| Formula | Symmetry | Case | Functional | Result |
|---|---|---|---|---|
| orthorhombic Tm3YS6 | #58 | - | ML-r2SCAN | vibrational free energy (50 K) 35.4 meV/atom |
| rock-salt KH (100) on top of trigonal Sm2O2Se (01-11) | - | - | ML-r2SCAN+rVV10 | interface dipole -1.78 eV |
| monoclinic In2CrVO6 | #15 | 300 K | ML-r2SCAN+U | tunnelling percent of conductivity 3.9 |
| BaLa6WO12 | P-1 | - | ML-r2SCAN+U | Debye temperature of the mean phonon frequency 501 K |